Estimates, from a fitted model

For each compound: ML-estimated thermal conductivity κ [W/mK]; ML-estimated volume per atom [Å³]; ML-estimated Debye temperature [K]
Cs6CdSe4 0.52 41.9 110
Gd3Ga0.96Al0.04O6 2.94 13.93 390
AlNiRu 18.5 12.72 410
Ca3Bi2O6 2.02 16.00 290
Sc2NiO4 6.5 11.28 560
O7Sc0.79Si2Yb1.21 4.36 12.14 540
HoCS3 1.36 19.67 280
BeBr1.62F0.38 2.06 24.4 180
zinc zirconate 4.60 11.49 500
Co3S 2.76 11.75 380
Nd0.04Yb0.96VO4 4.09 13.02 420
Y3In5O12 7.3 13.42 460
Rb4CdSb5IO15 1.53 17.33 320
VFe3O7 4.08 11.89 500
Ca0.6Sr0.4F2 4.12 14.60 440
Zr0.67Ti0.33CoSb 12.3 18.04 390
Sm1.94Gd0.06O3 2.88 15.69 370
RbPrTe2 1.53 39.1 170
hexagonal germanium carbide (P6_3mc, No. 186) 443 11.87 740
B4SbP3 111 13.13 740
Tl3LiTe2 0.50 29.9 110
ZnIn2Se3S 2.53 26.0 220
IrFeAs2 4.27 14.87 330
Cd0.7Mn0.3Te 1.74 32.9 160
EuSi2Pt2 16.4 17.69 230
LaH5ClN 2.14 11.88 330
LaSb0.2Ga0.8Te2O 1.02 26.1 200
Ge0.81Sn0.19 7.6 24.5 310
Si2.76Ge0.24N3.71O0.22 21.7 11.30 880
Sr6Os2SN6 2.18 19.15 290
Cs2SiH10O8 0.82 11.87 270
CsAg5S3 0.228 23.0 160